Machine-learning estimates, not calculations

4H-SiC in P63mc, B on Si's site next to In on C's site | ML-HSE06 | binding energy for B$_\text{Si}$ (q = -1) + In$_\text{C}$ (q = 0) ⇌ (B$_\text{Si}$–In$_\text{C}$) (q = -1) (energy released on pairing): 1.57 eV